Estimates for ideal, clean interfaces

[ML-predicted r2SCAN+rVV10] α-V2C (010)/rhombohedral Sb (0001): ideal work of separation (W_sep) = 1.84 J m⁻²
[ML-predicted r2SCAN+rVV10] Zr(0001) on SiO2(001) (α-cristobalite structure) (remark: this method failed a lab check: a work of adhesion's change between two substrates): separation work = 3.17 J m⁻²
[ML-predicted r2SCAN+rVV10] Pm-3m TlCl(110) on F-43m AlP(100): ideal work of separation (W_sep) = 0.89 J m⁻²
[ML-predicted r2SCAN+rVV10] Sr (001) coating on NbSi2 (11−21) (remark: this method has passed no lab check, and failed one on pairs that react): separation work = 1.62 J m⁻²
[ML-predicted r2SCAN+rVV10] P42/mnm RuO2(100) on P63/mmc AgCoO2(0001) (remark: this method failed a lab check: work of separation): ideal work of separation (W_sep) = 1.36 J m⁻²
[ML-predicted r2SCAN+rVV10] hexagonal SrAgP (10-10)/cation-ordered rock-salt Li3NbO4 (100): ideal work of separation (W_sep) = 0.52 J m⁻²
[ML-predicted r2SCAN+rVV10] hexagonal CdS (10-10)/rhombohedral KHoS2 (0001): ideal work of separation (W_sep) = 0.4 J m⁻²
[ML-predicted r2SCAN+rVV10] cubic LaH2 (111)/hexagonal Zr5Al3C (0001): ideal work of separation (W_sep) = 1.86 J m⁻²
[ML-predicted r2SCAN+rVV10] trigonal MgAl2C2 (0001)/fluorite CaF2 (111): ideal work of separation (W_sep) = 0.51 J m⁻²
[ML-predicted r2SCAN+rVV10] WC-type MoP (10-11)/L12 ThRh3 (100): ideal work of separation (W_sep) = 4.51 J m⁻²
[ML-predicted r2SCAN+rVV10] tetragonal FeNi (101)/hexagonal GaN (10-10) (remark: this method failed a lab check: work of separation): ideal work of separation (W_sep) = 2.43 J m⁻²
[ML-predicted r2SCAN+rVV10] cubic Nb3Al2C (100)/orthorhombic Rb2PtS2 (001) (remark: this method failed a lab check: work of separation): ideal work of separation (W_sep) = 1.3 J m⁻²
[ML-predicted r2SCAN+rVV10] B27-TiB (001)/fcc Pd (100): ideal work of separation (W_sep) = 4.88 J m⁻²
[ML-predicted r2SCAN+rVV10] tetragonal CoPt (101)/cubic Cu3Au (111): ideal work of separation (W_sep) = 3.64 J m⁻²
[ML-predicted r2SCAN+rVV10] TiO2 (112) (I4_1/amd)/tetragonal ZnGa2Se4 (100): ideal work of separation (W_sep) = 0.25 J m⁻²
[ML-predicted r2SCAN+rVV10] cubic TbHg (111)/cubic PdCu3 (110): ideal work of separation (W_sep) = 3.05 J m⁻²
[ML-predicted r2SCAN+rVV10] F-43m ZnS(110) on R-3c NdAlO3(10-14): ideal work of separation (W_sep) = 0.89 J m⁻²
[ML-predicted r2SCAN+rVV10] L12 ThRh3 (100)/hexagonal MoC (10-10): ideal work of separation (W_sep) = 5.87 J m⁻²
[ML-predicted r2SCAN+rVV10] Ti (0001) coating on Ta2C (0001) (remark: this method has passed no lab check, and failed one on pairs that react): separation work = 5.1 J m⁻²
[ML-predicted r2SCAN+rVV10] cubic Ir (100)/cubic HfB12 (100): ideal work of separation (W_sep) = 6.13 J m⁻²
[ML-predicted r2SCAN+rVV10] monoclinic Sr2Ru3O10 (10-1)/C49 ZrSi2 (010): ideal work of separation (W_sep) = 4.91 J m⁻²
[ML-predicted r2SCAN+rVV10] P42/mnm MnO2(100) on P63/m Si3N4(11-20): ideal work of separation (W_sep) = 2.43 J m⁻²
[ML-predicted r2SCAN+rVV10] tetragonal CuAl2 (110)/hexagonal YGa2 (0001): ideal work of separation (W_sep) = 2.48 J m⁻²
[ML-predicted r2SCAN+rVV10] Fm-3m K2PtCl6(100) on Pnma BaBr2(100): ideal work of separation (W_sep) = 0.25 J m⁻²
[ML-predicted r2SCAN+rVV10] α-V2C (110)/fcc Au (110): ideal work of separation (W_sep) = 4.76 J m⁻²
[ML-predicted r2SCAN+rVV10] TaN (11-20) (P-6m2)/orthorhombic CsS (010) (remark: this method failed a lab check: work of separation): ideal work of separation (W_sep) = 1.32 J m⁻²
[ML-predicted r2SCAN+rVV10] Ca (001) coating on MoO2 (−101) (remark: this method has passed no lab check, and failed one on pairs that react): separation work = 2.53 J m⁻²
[ML-predicted r2SCAN+rVV10] Pm-3m Ca3PN(110) on Cmcm AgCuS(010): ideal work of separation (W_sep) = 1.03 J m⁻²
[ML-predicted r2SCAN+rVV10] I4/m Ti5Se4(110) on R32 Ni3S2(10-11): ideal work of separation (W_sep) = 1.02 J m⁻²
[ML-predicted r2SCAN+rVV10] α-MoGe2 (001)/hexagonal CaAgP (10-10) (remark: this method failed a lab check: work of separation): ideal work of separation (W_sep) = 2.17 J m⁻²
[ML-predicted r2SCAN+rVV10] trigonal TiS2 (0001)/hexagonal BeO (10-10): ideal work of separation (W_sep) = 0.34 J m⁻²
[ML-predicted r2SCAN+rVV10] monoclinic HfTe3 (001)/tetragonal WSi2 (001): ideal work of separation (W_sep) = 0.91 J m⁻²